C11H13N5O4 (P21); ML-r2SCAN+rVV10; predicted bandgap 2.97 eV
WGdBa2O6 (Fm-3m); ML-DFT-r2SCAN; predicted bandgap 0.00 eV